scandium hafnium sulfide ScHf3S4 (R-3m, rhombohedral)
functional: ML-r2SCAN meta-GGA
CIELAB lightness L*: 89.5

Sc4AsPS2 (Cmm2)
functional: ML-r2SCAN meta-GGA
CIELAB lightness L*: 59.7

iridium platinum selenide Ir3PtSe8 (C2/m, monoclinic)
functional: ML-r2SCAN+rVV10
CIELAB lightness L*: 71.5

Y-Ni-In compound YNiIn2 (P-6, hexagonal)
functional: ML-r2SCAN meta-GGA
CIELAB lightness L*: 77.0